# Approximate values from a learned model for materials that may not exist

Crystal  Space group  Method  m_e* [m0]
KWO3F  C2/m  ML-DFT-r2SCAN  3.4
CsS3  P-1  ML-r²SCAN+rVV10  1.30
RuLaCa2O6  P-1  ML-DFT-r2SCAN  1.86
Sr3ScS7  Imm2  ML-r²SCAN+rVV10  0.69
MnCrSeO6  C2/c  ML-r²SCAN+U  1.67
AlBa3As3  P63/m  ML-DFT-r2SCAN  0.57
SrBr2  P-3m1  ML-r²SCAN+rVV10  0.45
GaAlBe2K2F8  Cm  ML-r²SCAN+rVV10  1.45